| compound | space group | theory | remark | result |
|---|---|---|---|---|
| P4/mbm Nb3Si2 (100) deposited on P6_3/mmc MoSe2 (0001) | - | ML-r²SCAN+rVV10 | this method failed a lab check | work of interfacial separation 1.32 J/m2 |
| LaCu8Zn4 | I4/mmm | ML-r2SCAN meta-GGA | - | unscreened plasma frequency 5.03 eV |
| silver metaborate (AgBO2) | I-42d | ML-r²SCAN+U+rVV10 | - | estimated E_g 1.80 eV |
| Sr2Mn2O5 | Cmmm | ML-r²SCAN+U | - | hole effective mass m_h* 1.77 m0 |